# A fitted model's guesses for known or invented materials (not first-principles results)

CsIrAs2Se6(31-2) slab (C2/m, no. 12) / ML-r²SCAN / ionization potential 4.76 eV
Ba4Sb2Te (I-42d), (001) surface / ML-r2SCAN+rVV10 / ionization potential 3.52 eV